Please note that all values here are machine-learned estimates of the indicated method's results, not actual calculations or measurements. Some random noise has been added.

System: the Zr2Si (relaxed from COD 2310931)/Ge (111) interface with an extra Al atom between lattice sites (remark: an idealized interface); functional: ML-r2SCAN meta-GGA; segregation energy (minimum dopant energy over interface sites minus its energy within the semiconductor): -3.79 eV.
The interface segregation energy (referenced to the dopant inside the semiconductor, negative if the best interface site attracts it) that ML-r2SCAN meta-GGA assigns to the SrSi/Ge (100) heterointerface hosting an extra Mn atom between lattice sites (remark: an idealized interface) is about -2.3 eV.
We consider the YRh5 (relaxed from COD 1523668)/Ge (111) interface with Zn substituting for Ge (remark: an idealized interface), for which the ML-r2SCAN meta-GGA best-site segregation energy (interface minus semiconductor interior) is about -0.81 eV.
Density functional theory with ML-r2SCAN meta-GGA puts the dopant segregation energy (best interface site relative to the semiconductor interior, negative if the interface is preferred) for an interstitial Sc atom at the junction of Cr and Si (111) (remark: an idealized interface) at -2.2 eV.
The ML-r2SCAN meta-GGA value of the minimum segregation energy (interface minus semiconductor interior, at the most favourable site) for the RuO2/Si (100) heterointerface hosting As at a site normally held by Si (remark: an idealized interface) is -0.9 eV.
For Bi occupying one Si site at the buried interface of Al0.9Mg0.1O1.45-covered SiGe (100) (remark: an idealized interface; a learned potential made the glass), the interfacial segregation energy (energy at the preferred interface site, taking the semiconductor interior as zero) at the ML-r2SCAN meta-GGA level of theory is -0.6 eV.
Estimated dopant segregation energy (positive if the dopant prefers the semiconductor interior to every interface site) for substitutional Sb on the Si site located at the SiGe (100)/Ru2Si boundary (remark: an idealized interface) (ML-r2SCAN meta-GGA): -0.4 eV.
The entry for an interstitial Zn atom at the buried interface of Ti0.8Zr0.2O2-covered Ge (100) (remark: an idealized interface; a learned potential made the glass) records the ML-r2SCAN meta-GGA interface segregation energy as -2.22 eV.
If you need the segregation energy per atom (most stable interface position minus a position inside the semiconductor) for an interstitial Mo atom where Mo3Ga meets Si (110) (remark: an idealized interface), ML-r2SCAN meta-GGA gives -2.92 eV.
The dopant segregation energy obtained with ML-r2SCAN meta-GGA for interstitial C at the interface of Ge (110) with an overlayer of In (remark: an idealized interface) is about -2.5 eV.
In the ML-r2SCAN meta-GGA description of P at a site normally held by Ge sitting between the Ru film and the Ge (100) surface (remark: an idealized interface), the interface segregation energy (lowest-energy interface site minus semiconductor bulk site) is -1.7 eV.
Here the bulk-to-interface transfer energy (dopant energy at the best interface site minus that in the semiconductor) for a single Cr interstitial placed at the Bi (arsenic type)-on-Si (100) interface (remark: an idealized interface) is given by ML-r2SCAN meta-GGA as -0.26 eV.
